Surrogate-model predictions

Q: What does ML-predicted HSE06 give for Nb replacing a Si atom next to interstitial H in quartz (SiO2) in P3221 (remark: shallow levels aren't counted)?
A: The energy of the +1/0 transition below the conduction band bottom is 4.27 eV.

Task: estimate the surrogate HSE06 result for substitutional manganese on the silicon sublattice paired with phosphorus in place of one oxygen atom in sinoite (Si2N2O) (remark: shallow levels aren't counted).
Answer: transition level below conduction band (+1/0) 5.34 eV

Q: What does ML-predicted HSE06 give for a nearest-neighbor pair of manganese on the germanium site and indium substituting for germanium in germanium (remark: shallow levels aren't counted)?
A: The 0/-1 transition level relative to the CBM (downward) is 0.24 eV.

Q: What does ML-predicted HSE06 give for Ag on Ga's site next to Re on Ga's site in β-Ga2O3 in C2/m (remark: shallow levels aren't counted)?
A: The distance of the +1/0 level below the conduction band is 2.09 eV.

Q: What does estimated HSE06 give for a nearest-neighbor pair of substitutional beryllium on the titanium sublattice and aluminum substituting for titanium in anatase TiO2 (remark: shallow levels aren't counted)?
A: The -1/-3 level below the conduction band minimum is 2.17 eV.

Q: What does ML-HSE06 give for a nearest-neighbor pair of a niobium atom occupying a gallium site and a Mg_Ga substitution in wurtzite GaN (remark: shallow levels aren't counted)?
A: The depth of the +1/0 level below the CBM is 0.66 eV.

Task: estimate the ML-predicted HSE06 result for the La_Mg substitutional defect next to the Sr_Mg substitutional defect in rock-salt MgO (remark: shallow levels aren't counted).
Answer: E_C − ε(0/-1) 0.05 eV

Q: What does ML-HSE06 give for N on O's site next to Se on O's site in rutile SnO2 (remark: shallow levels aren't counted)?
A: The E_C − ε(+2/+1) is 1.6 eV.

Q: What does surrogate HSE06 give for the first-neighbour pair formed by C substituting for Hf and a single Ta atom replacing Hf in HfZrO4 in Pc (an ordered alloy) (remark: shallow levels aren't counted)?
A: The +3/+2 transition level relative to the CBM (downward) is 4.98 eV.

Task: estimate the ML-estimated HSE06 result for interstitial Cl beside S in place of one C atom in 4H-SiC in P63mc (remark: shallow levels aren't counted).
Answer: CBM-referenced depth of ε(+1/0) 0.33 eV

Q: What does surrogate HSE06 give for Y occupying one Hf site next to interstitial N in m-HfO2 (remark: shallow levels aren't counted)?
A: The depth of the -2/-4 level below the CBM is 1.78 eV.

Task: estimate the ML-predicted HSE06 result for a nearest-neighbor pair of Sb on the Be site and Li replacing a Be atom in wurtzite BeO (remark: shallow levels aren't counted).
Answer: E_C − ε(-2/-4) 0.16 eV